Surrogate-model predictions

## 2H-AlN, 1NN complex of one Re atom in place of a host Al atom with substitutional Si on the Al site
estimated HSE06 results
remark: shallow levels aren't counted
ε(0/-1) above the valence band maximum: 5.26 eV

## wurtzite GaN, Hf substituting for Ga adjacent to Ge on the Ga sublattice
ML-HSE06 results
pair binding energy for a Fermi level at mid-gap: -0.44 eV

## Si2N2O (Cmc21), 1NN complex of the P-on-Si substitution with substitutional Ge on the Si site
estimated HSE06 results
remark: shallow levels aren't counted
ε(-1/-3) referenced to the valence band edge: 5.93 eV

## HfZrO4 (Pc), complex of Li replacing a Hf atom and Li on the Zr site, an ordered alloy
surrogate HSE06 results
remark: shallow levels aren't counted
0/-1 transition level relative to the CBM (downward): 4.44 eV

## β-Ga2O3, Cu on Ga's site next to In on Ga's site
ML-estimated HSE06 results
remark: shallow levels aren't counted
+1/0 thermodynamic level (from VBM): 0.57 eV

## β-Si3N4, C occupying one N site and a single Be atom replacing Si on neighbouring sites
surrogate HSE06 results
complex binding energy for total charge -1: 1.41 eV

## diamond cubic Si (Fd-3m), interstitial Na next to interstitial Na
ML-HSE06 results
binding energy (positive if they attract) (Na_i(+1) + Na_i(+1) + 2 e⁻ → Na_i–Na_i(0)): -0.03 eV

## rock-salt MgO, interstitial Se carrying total charge -2
surrogate r2SCAN results
migration barrier: 1.46 eV

## monoclinic HfO2 (P21/c), Nb_Hf-Zr_Hf complex
ML-estimated HSE06 results
binding energy (positive if they attract) (Fermi level at mid-gap): 0 eV

## cubic BN, Ag on B's site next to Y on B's site
estimated HSE06 results
binding energy for Ag_B(-2) + Y_B(0) → Ag_B–Y_B(-2): 0.34 eV

## hexagonal La2O3, Ga_La-Lu_La complex
ML-predicted HSE06 results
remark: shallow levels aren't counted
+1/0 thermodynamic level (from VBM): 0.55 eV

## fluorite CaF2, +2 state of Sn(i)
ML-r2SCAN results
migration barrier: 1.66 eV